Approximate values: calculated results with some random noise added.

Checked the approximate r²SCAN three-dimensional diffusion barrier (upper limit) for the Ti–vacancy pair moving on the Ga sublattice in β-Ga$_{2}$O$_{3}$ (2- charge state) and got about 3.8 eV.
The approximate r²SCAN data give the metastable (+2/+1) double donor level above the valence band for O$_\text{i}$–W$_\text{In}$ in bixbyite In$_{2}$O$_{3}$ as about 0.11 eV.
For the 3D migration barrier for the S–vacancy pair moving on the P sublattice in GaP (2- charge state), the approximate r²SCAN value is 3.32 eV.
The table lists the approximate HSE 3D migration barrier for Mn$_\text{i}$ migration in zinc blende BAs (neutral charge state, unpaired electrons: 3) as 1.9 eV.
